Predictions of a model fitted to DFT for materials that may not exist (not calculations).

Task: estimate the ML-r²SCAN+rVV10 with HSE06 band edges result for BeO (11-20) with a LiI (100) overlayer.
Answer: ΔEv (LiI relative to BeO) 2.94 eV

Task: estimate the ML-r²SCAN+rVV10 with HSE06 band edges result for BaTiF6 (11-20) with a CeO2 (111) overlayer.
Answer: ΔEv (CeO2 relative to BaTiF6) 3.27 eV

Task: estimate the ML-r²SCAN+rVV10 with HSE06 band edges result for Pcca BiGaO3(100) on R-3c IrF3(10-11).
Answer: ΔEv (BiGaO3 relative to IrF3) -0.62 eV

Q: What does ML-r²SCAN+rVV10 with HSE06 band edges give for Pbam PbZrO3(001) on P63/mmc GaS(0001)?
A: The ΔEv (PbZrO3 relative to GaS) is 0.48 eV.